{"formula": "tetragonal La2 Nd5 Sb1 Se6(001) slab", "sg": "P4₂/mcm, #132", "xc": "ML-DFT (r2SCAN)", "work function [eV]": 2.6}
{"formula": "HoPdMg", "sg": "Pnma", "case": "(010) surface", "xc": "ML-DFT (r2SCAN)", "work function [eV]": 3.5}
{"formula": "BaMg2Ga", "sg": "Pnma", "case": "(001) surface", "xc": "ML-DFT (r2SCAN)", "work function [eV]": 2.7}
{"formula": "triclinic Bi2 O7 Ru1(012) slab", "sg": "P1, #1", "xc": "ML-r2SCAN+rVV10", "work function [eV]": 6.2}
{"formula": "tetragonal Al1 Ga2 Y1 Zn1(103) slab", "sg": "I4̄m2, #119", "xc": "ML-DFT (r2SCAN)", "work function [eV]": 4.1}
{"formula": "monoclinic Ni2 O16 P5(010) slab", "sg": "P2/c, #13", "xc": "ML-DFT (r2SCAN)", "work function [eV]": 7.1}
{"formula": "rhombohedral F1 Ir2 O3(101̄10) slab", "sg": "R3̄m, #166", "xc": "ML-DFT (r2SCAN)", "work function [eV]": 5.9}
{"formula": "orthorhombic Mn1 O8 Sb2 Ti1(001) slab", "sg": "Cmmm, #65", "xc": "ML-DFT (r2SCAN)", "work function [eV]": 5.2}
{"formula": "tetragonal Ba1 Ir2 Sb2(105) slab", "sg": "I4/mmm, #139", "xc": "ML-r2SCAN+rVV10", "work function [eV]": 3.2}
{"formula": "tetragonal Al2 Sr1 Ti5(001) slab", "sg": "I4/mcm, #140", "xc": "ML-r2SCAN+rVV10", "work function [eV]": 3.1}
{"formula": "cubic Cu1 Mg1 Ni1 Sn1(211) slab", "sg": "F4̄3m, #216", "xc": "ML-DFT (r2SCAN)", "work function [eV]": 4.0}
{"formula": "orthorhombic La5 Ru1 Te2(130) slab", "sg": "Pbam, #55", "xc": "ML-r2SCAN+rVV10", "work function [eV]": 2.9}
{"formula": "orthorhombic Ba1 Ru1 Se3(001) slab", "sg": "Pnma, #62", "xc": "ML-DFT (r2SCAN)", "work function [eV]": 4.2}
{"formula": "La2AsAu2CN", "sg": "C2/m", "case": "(111) surface", "xc": "ML-DFT (r2SCAN)", "work function [eV]": 3.3}
{"formula": "cubic Nb3 Ta1(110) slab", "sg": "Fm3̄m, #225", "xc": "ML-DFT (r2SCAN)", "work function [eV]": 4.6}
{"formula": "monoclinic Cd1 Ru1 Sr2(203̄) slab", "sg": "P2₁/m, #11", "xc": "ML-DFT (r2SCAN)", "work function [eV]": 2.7}
{"formula": "K2Cd3GeAs4", "sg": "P-3m1", "case": "(0001) surface", "xc": "ML-r2SCAN+rVV10", "work function [eV]": 1.9}
{"formula": "rhombohedral Cd1 Sb2 Sn1 Sr1(101̄7) slab", "sg": "R3̄m, #166", "xc": "ML-DFT (r2SCAN)", "work function [eV]": 3.7}
{"formula": "Ti6Ni17Si7", "sg": "Fm-3m", "case": "(110) surface", "xc": "ML-DFT (r2SCAN)", "work function [eV]": 4.5}
{"formula": "trigonal Nb2 Se4 Sn1(101̄3) slab", "sg": "P3̄m1, #164", "xc": "ML-r2SCAN+rVV10", "work function [eV]": 4.8}
{"formula": "hexagonal C3 P1 Sc2(101̄2) slab", "sg": "P6₃/mmc, #194", "xc": "ML-DFT (r2SCAN)", "work function [eV]": 3.4}
{"formula": "Ca2In3N4", "sg": "C2/m", "case": "(31-2) surface", "xc": "ML-DFT (r2SCAN)", "work function [eV]": 3.4}
{"formula": "tetragonal Al1 Pd2 Zn1(101) slab", "sg": "P4/mmm, #123", "xc": "ML-DFT (r2SCAN)", "work function [eV]": 4.5}
{"formula": "cubic Nb3 Ru1(211) slab", "sg": "Pm3̄n, #223", "xc": "ML-DFT-PBEsol", "work function [eV]": 4.1}